Estimates, from a fitted model

Columns: ML-estimated total thermal conductivity [W/mK]; ML-estimated Young's modulus E [gigapascals]; ML-estimated melting point [kelvin]
ordered FeSiGeSe3.5S1.5 1.68 44.9 1013
Li6MnBi2 2.62 55 1054
Cd0.81Ag0.19Se (No. 225) 0.83 51 1216
Ca3Ge0.75Si0.25O 1.37 107 1835
MoBi2Y4SeO10 1.55 125 1656
InGe7 17.3 90 700
FeAgSe 1.39 62 1178
HfS0.16Se1.84 3.85 60 1637
As3Ba5ClO9 1.31 58 1436
NiPdSb 24.6 120 1269
SnPbSe3BiF 0.480 48.5 921
BaNd0.21Zr0.79O2.95 2.46 202 2544
La0.01Sr1.99Nb2O7 (No. 36) 1.26 152 1758
EuAsS3 1.37 52 1074
Ca1.008Mg0.984Ni0.0001Fe0.0049Ru0.003C2O6 5.7 118 1316
W2ScKO8 2.86 64 1501
Co2SnOs 42.5 199 1536
Ho5Ge2As2 2.46 118 2063
OsSc6Sb2 2.64 116 1889
SrAl12P2O24 4.26 222 1840
NbKTe3 0.91 29.8 1133
NiRhCr 29.3 251 1642
TmPrS3 1.41 93 1892
NiGdP 12.2 152 1826